Surrogate-model predictions for possibly hypothetical materials (not calculations).

We ran ML-r²SCAN+rVV10 on amorphous Hf65Ni15Al12Ba8 oxynitride with 30% N (remark: a learned potential made the glass) and found that its formation energy is -2.82 eV/atom.
When amorphous Sb44Ti56 is calculated with ML-r²SCAN+rVV10 (remark: a learned potential made the glass), the formation energy is -0.29 eV/atom.
We ran ML-r²SCAN+rVV10 on non-crystalline Nb0.86Si0.14O2.43 (remark: a learned potential made the glass) and found that its formation energy is -2.84 eV/atom.
When amorphous Ni63N33P4 is calculated with ML-r²SCAN (remark: a learned potential made the glass), the formation energy is 0.15 eV/atom.
When non-crystalline La2O3-doped TeO2 (22 mol% La2O3) is calculated with ML-r²SCAN+rVV10 (remark: a learned potential made the glass), the formation energy is -2.03 eV/atom.
When non-crystalline Al0.36Y0.32Hf0.19Si0.13OxNy (N/(N+O) = 0.5) is calculated with ML-r²SCAN+rVV10 (remark: a learned potential made the glass), the formation energy is -2.49 eV/atom.
We ran ML-r²SCAN+rVV10 on non-crystalline N68Sn32 (ρ = 2.315 g/cm³) (remark: a learned potential made the glass) and found that its formation energy is 0.12 eV/atom.
We ran ML-r²SCAN+rVV10 on non-crystalline Nb0.88Ta0.07Ti0.05O2.475 (remark: a learned potential made the glass) and found that its formation energy is -2.87 eV/atom.
When non-crystalline Ge22Se30Te48 is calculated with ML-r²SCAN+rVV10 (remark: a learned potential made the glass), the formation energy is -0.03 eV/atom.
When non-crystalline Ta2O5-SiO2-ZrO2 (32.5 mol% Ta2O5 and 26.5 mol% ZrO2, balance SiO2) is calculated with ML-r²SCAN+rVV10 (remark: a learned potential made the glass), the formation energy is -3.11 eV/atom.
We ran ML-r²SCAN+rVV10 on non-crystalline Ge9In8Te83 (remark: a learned potential made the glass) and found that its formation energy is 0.02 eV/atom.
When non-crystalline S52Se9W39 is calculated with ML-r²SCAN+rVV10 (remark: a learned potential made the glass), the formation energy is -0.52 eV/atom.